Estimated by a model fitted to DFT

P6_3mc ZnO(0001)B with a P6_3/mmc Nb2GaC(0001) overlayer
functional: surrogate r²SCAN+rVV10
remark: this method failed a lab check: work of separation
work of separation W_sep: 3.92 J m⁻²